ML estimates for possibly hypothetical materials (not simulated directly):

Compound; Space group; System; Functional; Remark; Result
C₁₁H₁₁ClN₂O₆S; #2; -; ML-r2SCAN+rVV10; -; hole effective mass mp* 9.7 m₀
SiS2; I-42d; N on S's site; ML-DD-RSH-CAM; further charges may be stable; (0/-) thermodynamic transition level above the valence band edge 1.49 eV
CuPd(110) on TiSi2(111) (C49 structure); -; -; ML-r2SCAN+rVV10; this method failed a lab check; interfacial work of separation 3.42 J m-2
amorphous Ti₀.₆₅Te₀.₃₅O₂; -; -; ML-r2SCAN+rVV10; a learned potential made the glass; E-modulus 78 GPa